Properties predicted by machine learning for possibly hypothetical materials (not simulated directly)

Mg8Hg8Zn16Se31Te (space group Cm)
functional: ML-HSEsol
estimated energy gap: 1.7 eV